Estimates for ideal, clean interfaces

| Formula | Theory | Remark | Interfacial work of separation [J/m²] |
|---|---|---|---|
| HfGe2(010) (Cmcm) grown on NbPd3(101) (I4/mmm) | estimated r2SCAN+rVV10 | - | 3.56 |
| Zn(0001) (P6_3/mmc) grown on WB(112) (I4_1/amd) | estimated r2SCAN+rVV10 | - | 2.34 |
| I4/mcm Ta2Si(112) on Fm-3m Co2MnSi(111) | estimated r2SCAN+rVV10 | - | 4.57 |
| Tl(10-11) (P6_3/mmc) grown on CuAu(101) (P4/mmm) | estimated r2SCAN+rVV10 | - | 1.58 |
| Ta2Si(112) (I4/mcm) grown on HoHg(100) (Pm-3m) | estimated r2SCAN+rVV10 | - | 3.22 |
| Cmcm TaB(010) on Im-3m Mo(110) | estimated r2SCAN+rVV10 | - | 5.98 |
| Hf3Ge2(110) (P4/mbm) grown on Sr2SnS4(010) (Ama2) | estimated r2SCAN+rVV10 | this method failed a lab check: work of separation | 2.14 |
| PrB6(111) (Pm-3m) grown on ZnGa2O4(111) (Fd-3m) | estimated r2SCAN+rVV10 | this method failed a lab check: work of separation | 1.91 |
| Cd(0001) (P6_3/mmc) grown on AgLaOS(001) (P4/nmm) | estimated r2SCAN+rVV10 | this method failed a lab check: work of separation | 1.39 |
| PtSi(011) (Pnma) grown on K2SO4(100) (Pnma) | estimated r2SCAN+rVV10 | this method failed a lab check: work of separation | 0.61 |
| Ho(0001) (P6_3/mmc) grown on Ba2ZnAs2(110) (Ibam) | estimated r2SCAN+rVV10 | this method failed a lab check: work of separation | 1.37 |
| TiSi(001) (Pnma) grown on Ni3Si(100) (Pm-3m) | estimated r2SCAN+rVV10 | - | 4.36 |
| Hf2Ge(112) (I4/mcm) grown on Cu(111) (Fm-3m) | estimated r2SCAN+rVV10 | - | 3.33 |
| I4/mmm La2O2Te(103) on R-3c Ga2O3(0001) | estimated r2SCAN+rVV10 | - | 1.34 |
| LaYO3(100) (Pnma) grown on ScF3(100) (Pm-3m) | estimated r2SCAN+rVV10 | - | 1.64 |
| WSe2(0001) (P6_3/mmc) grown on MgB4(100) (Pnma) | estimated r2SCAN+rVV10 | - | 0.45 |
| ZrCoBi(110) (F-43m) grown on GaSb(110) (F-43m) | estimated r2SCAN+rVV10 | - | 2.17 |
| NbGe2(0001) (P6_222) grown on Si(111) (Fd-3m) | estimated r2SCAN+rVV10 | this method failed a lab check: work of separation | 2.67 |
| MoO3(100) (Pnma) grown on InS(010) (Pnnm) | estimated r2SCAN+rVV10 | - | 0.38 |
| R-3m PtTe(0001) on Fd-3m MgCu2(110) | estimated r2SCAN+rVV10 | - | 1.62 |
| NdGa2(0001) (P6/mmm) grown on YSi(010) (Cmcm) | estimated r2SCAN+rVV10 | - | 2.02 |
| HoTe(100) (Fm-3m) grown on Dy(0001) (P6_3/mmc) | estimated r2SCAN+rVV10 | - | 1.49 |
| SrPd2(100) (Fd-3m) grown on Zr5Te4(100) (I4/m) | estimated r2SCAN+rVV10 | - | 1.19 |
| Al3Sc(111) in contact with zircon-structured HfSiO4(100) | estimated r2SCAN+rVV10 | this method failed a lab check: a work of adhesion's change between two substrates | 0.98 |